Estimated by a model fitted to DFT

When Tb(10-11) (P6_3/mmc)/TiO2(101) (I4_1/amd) is calculated with ML-estimated r2SCAN+rVV10 (remark: this method failed a lab check: work of separation), the separation work is 2.74 J/m².